According to ML-r2SCAN, orthorhombic ZnMg$_{3}$O$_{4}$ (space group Pmn2$_{1}$) has a lattice contribution to the thermal conductivity at 300 K (directional average, single isotope per element, r2SCAN + BTE) of 35 W/m·K. At the ML-r²SCAN with HSE06 band edges level, ZrRu$_{2}$ on CdZnTe$_{2}$(001) (remark: this method failed a lab check) shows a Φ$_{Bn}$ of 0.78 eV. According to ML-r²SCAN+rVV10, the (102) surface of tetragonal HgCuTe$_{2}$ (space group I$\bar{4}$2d) has a surface energy per unit area of 0.42 J m⁻². According to ML-r2SCAN, Sc6IrIn5 (space group Cmmm) has a predicted E$_{g}$ of 0.00 eV. At the ML-r2SCAN level, Re3Mg on amorphous HfO2 (remark: a learned potential made the glass) shows an unrelaxed work of adhesion of 2.54 J m⁻². At the ML-r²SCAN+rVV10 level, the ZrO$_{2}$($\bar{1}$11) (baddeleyite type)–W(110) interface (remark: this method failed a lab check) shows a W$_{sep}$ of 1.85 J m⁻². At the ML-HSE06 level, monoclinic Al$_{3}$In$_{3}$SiS$_{8}$ (space group C2) shows a predicted E$_{g}$ of 1.68 eV. At the ML-r2SCAN level, amorphous Mo$_{80}$Ti$_{13}$Ni$_{7}$ (remark: a learned potential made the glass; the modulus is about 15% above a fully relaxed glass's) shows an elastic modulus of 151 GPa. According to ML-r²SCAN+rVV10, amorphous Au42Lu33Ti25 oxide (remark: a learned potential made the glass) has a ΔE$_{form}$ of -2.62 eV atom⁻¹. At the ML-r²SCAN with HSE06 band edges level, PtBi on AlGaN$_{2}$(000$\bar{1}$) (remark: this method failed a lab check) shows a Φ$_{Bn}$ of 2.97 eV. At the ML-r²SCAN+rVV10 level, TiAl(101) on Li3PO4(010) (lithiophosphate structure) (remark: this method failed a lab check) shows a W$_{sep}$ of 0.66 J m⁻². At the ML-r2SCAN level, rhombohedral Nb$_{3}$Ca$_{2}$La$_{3}$O$_{14}$ (space group R$\bar{3}$m) shows an effective hole mass of 2.58 mₑ. At the ML-r²SCAN+rVV10 level, the orthorhombic perovskite-type LaInO$_{3}$(010)–Co(0001) interface (remark: this method failed a lab check) shows a W$_{sep}$ of 2.35 J m⁻². At the ML-r²SCAN+rVV10 level, amorphous Zr23As19Sb40Te18 (remark: a learned potential made the glass) shows a ΔE$_{form}$ of -0.29 eV atom⁻¹. At the ML-r²SCAN with HSE06 band edges level, Ti$_{2}$Ga$_{3}$ on O-terminated diamond(001) (remark: this method failed a lab check) shows a Φ$_{Bn}$ of 2.99 eV. According to ML-r²SCAN+rVV10, hexagonal Cd$_{3}$NdP$_{3}$ (space group P6$_{3}$/mmc) (remark: without LO-TO splitting) has a highest Γ-point phonon frequency of 316 1/cm. According to ML-r2SCAN, an isolated Zn solute atom in Cu has an enthalpy of solution from the pure element of -0.26 eV. At the ML-r²SCAN+rVV10 level, orthorhombic Pb$_{5}$Sr$_{2}$ (space group Cmmm) shows a formation energy per atom of -0.44 eV atom⁻¹. According to ML-r²SCAN with HSE06 band edges, RhPb$_{2}$ on β-Ga$_{2}$O$_{3}$(100) (remark: this method failed a lab check) has a Φ$_{Bn}$ of 0.37 eV. At the ML-r2SCAN level, TiTlVCr4P2O19 (space group P-1) (at 300 K) shows an isotopically pure lattice thermal conductivity of 1.73 W/m·K. According to ML-r²SCAN+rVV10, the orthorhombic BaCO$_{3}$(100)/zircon-type TbPO$_{4}$(100) interface (remark: this method failed a lab check) has a W$_{sep}$ of 1.13 J m⁻². According to ML-r²SCAN+rVV10, the orthorhombic BaBr$_{2}$(001)/palmierite-type Ba$_{3}$V$_{2}$O$_{8}$(0001) interface (remark: this method failed a lab check) has a W$_{sep}$ of 0.64 J m⁻². According to ML-r²SCAN and r²SCAN+rVV10, orthorhombic Al$_{2}$CdS$_{4}$ (space group Cmcm) has a static dielectric constant ε$_{0}$ of 7.9. At the ML-r²SCAN+rVV10 level, tetragonal Cr$_{2}$Ca$_{2}$Ba$_{2}$Sb$_{2}$SO (space group I4/mmm) shows a bare plasma frequency ω$_{pl}$ of 1.35 eV. According to ML-r²SCAN with HSE06 band edges, TiOs on CdZnTe2(001) (remark: this method failed a lab check) has a Φ$_{Bn}$ of 0.80 eV. At the ML-r2SCAN level, the (11$\bar{2}$0) surface of hexagonal V$_{12}$As$_{7}$ (space group P$\bar{6}$) shows a work function φ of 4.26 eV. According to ML-r²SCAN+rVV10, the cubic CdTe(100)/cubic Ta$_{3}$Al$_{2}$C(100) interface (remark: this method failed a lab check) has a W$_{sep}$ of 2.04 J m⁻². According to ML-r²SCAN+rVV10 with HSE06 band edges, substitutional antimony on the tin site in hexagonal SnS$_{2}$ (space group P6$_{3}$mc) (remark: further charges may be stable) has a (1+/0) donor level above the valence band of 1.40 eV. At the ML-r²SCAN+U+rVV10 level, LiW6CCl18 (space group P1) (at 300 K) shows an isotopically pure lattice thermal conductivity of 0.80 W/m·K. According to ML-HSE06, rhombohedral V$_{3}$F$_{7}$Fe (space group R3m) has a predicted E$_{g}$ of 1.94 eV. At the ML-r2SCAN level, triclinic V$_{4}$RaBaGe$_{2}$O$_{16}$ (space group P$\bar{1}$) shows a predicted E$_{g}$ of 3.42 eV. At the ML-HSE06 level, amorphous Sb75La25 oxide (remark: a learned potential made the glass) shows a predicted bandgap energy with band tails included of 3.86 eV.